Read every value below as a machine-learned estimate of what the stated method would give, not as a calculation or measurement. Some random noise has been added.

Applied to one Pt atom in an interstitial position at the Si(111) face beneath a layer of Pt2Ge (remark: an idealized interface), estimated r2SCAN gives the bulk-to-interface transfer energy (dopant energy at the best interface site minus that in the semiconductor) as -1.7 eV.
The estimated r2SCAN result for the best-site segregation energy of a single Mg atom replacing Si at the interface of Nb2Se on Si(001) (remark: an idealized interface) is about -2.8 eV.
As for the Yb3Ge5 (AlB2 type with ordered vacancies)/Si(111) heterointerface hosting one Co atom in an interstitial position (remark: an idealized interface), the segregation energy (final minus initial energy as the dopant leaves the semiconductor interior for the best interface site) with estimated r2SCAN comes out at -0.5 eV.
For reference, the estimated r2SCAN segregation energy for an interstitial Au atom at the Si(001) face beneath a layer of Sb (arsenic type) (remark: an idealized interface) is about -2.52 eV.
Estimated best-site segregation energy (interface minus semiconductor interior) for a single B atom replacing Si placed at the W (bcc)-on-Si(001) interface (remark: an idealized interface) (estimated r2SCAN): about -0.8 eV.
Applied to a single Ta interstitial at an interface site in the AuCu/Si(001) stack (remark: an idealized interface), estimated r2SCAN gives the segregation energy as -1.9 eV.
Going by estimated r2SCAN, the dopant segregation energy for Ge at a site normally held by Si at the interface of Si(001) with an overlayer of BeAu (remark: an idealized interface) should be -0.08 eV.
Within estimated r2SCAN, the segregation energy (energy change on moving the dopant from inside the semiconductor to its most stable interface site) for an interstitial Cu atom at an interface site in the Sc2Pt (relaxed from COD 2106085)/Si(001) stack (remark: an idealized interface) comes to -1.64 eV.
Evaluating the solute segregation energy (energy with the dopant at its preferred interface site less that with it in the semiconductor) for C substituting for Si at the boundary between SiGe(110) and a film of Cd (hcp) (remark: an idealized interface) with estimated r2SCAN gives -0.41 eV.
We report the estimated r2SCAN best-site segregation energy (interface minus semiconductor interior) for a single Na interstitial at the junction of Sr5Ge3 and Ge(110) (remark: an idealized interface) as -0.5 eV.
Entry for SrSi on Ge(001) with the O interstitial at the interface (remark: an idealized interface): estimated r2SCAN segregation energy per atom (most stable interface position minus a position inside the semiconductor) = about -2.7 eV.
